Learned estimates of DFT results for known or invented materials.

ML-r2SCAN+rVV10 run on hexagonal Y6CoBi2 (P-62m) finished: formation energy = -0.55 eV/atom
ML-r2SCAN run on orthorhombic Ta12Nb2C3 (Pmn2_1) finished: formation energy = -0.32 eV/atom
ML-r2SCAN run on monoclinic Ag6S2F (C2/m) finished: formation energy = -0.29 eV/atom
ML-r2SCAN run on tetragonal Na3Mg7Sn2Ge2 (P4/mnc) finished: formation energy = -0.24 eV/atom
ML-r2SCAN+rVV10 run on monoclinic W3TeS5 (Cm) finished: formation energy = -0.77 eV/atom
ML-r2SCAN+rVV10 run on monoclinic CrPoBr (P2_1/m) finished: formation energy = -0.60 eV/atom
ML-r2SCAN run on tetragonal EuAg4Zn (P4mm) finished: formation energy = -0.18 eV/atom
ML-r2SCAN run on YCu2In2 (P2/m) finished: formation energy = -0.33 eV/atom